Machine-learning estimates

CaYAgTe3 (Pnma) by ML-r²SCAN+rVV10 and r²SCAN -> wavenumber of the highest-lying longitudinal polar phonon 199 1/cm
Ir2TeS3 (Pnma) by ML-r²SCAN+rVV10 -> estimated hydrostatic deformation potential of the gap (dE_g/dlnV) -0.76 eV
Y5Fe2Ag (I4/mcm) by ML-r2SCAN -> bulk modulus −V(∂P/∂V) 52 GPa
copper(II) tetracyanonickelate (Cmcm), T = 300 K by ML-r2SCAN -> % of heat-carrying phonon scattering from 4ph processes 42.7